Estimates for ideal, clean interfaces

1. tetragonal Sr2Nb5O9(001)/cubic SnF3(100) interface: estimated r2SCAN+rVV10 (remark: this method failed a lab check: work of separation) interface separation energy 2.79 J m-2